Surrogate-model predictions

With surrogate r2SCAN+rVV10, we obtain for the Fm-3m Pd(100)/Pnma YFeO3(001) interface (remark: this method failed a lab check: work of separation) a work of separation of 1.84 J/m².
Calculations on the P63/mmc RhTe(10-10)/Pnma SrZrO3(010) interface with surrogate r2SCAN+rVV10 (remark: this method failed a lab check: work of separation) yield a work of separation of 0.52 J/m².
Calculations on P-62m Pt2Ge(10-11) on P21/c ZrO2(11-1) with surrogate r2SCAN+rVV10 (remark: this method failed a lab check: work of separation) yield a work of separation of 1.28 J/m².
With surrogate r2SCAN+rVV10, we obtain for the Fm-3m ThP(100)/Pm-3m TmMg(100) interface a work of separation of 1.94 J/m².
Calculations on the P63/mmc Mg(0001)/Pm-3m FeCo(110) interface with surrogate r2SCAN+rVV10 yield a work of separation of 2.57 J/m².
With surrogate r2SCAN+rVV10, we obtain for the Fm-3m LaSb(100)/Pm-3m FeRh(110) interface a work of separation of 1.98 J/m².
With surrogate r2SCAN+rVV10, we obtain for Ti(0001)/PbWO4(001) (scheelite type) (remark: this method failed a lab check: a work of adhesion's change between two substrates) a work of separation of 3.11 J/m².
Calculations on the R-3m B13C2(01-12)/Cm InGa3N4(010) [wurtzite (11-20)] interface with surrogate r2SCAN+rVV10 (remark: this method failed a lab check: work of separation) yield a work of separation of 3.62 J/m².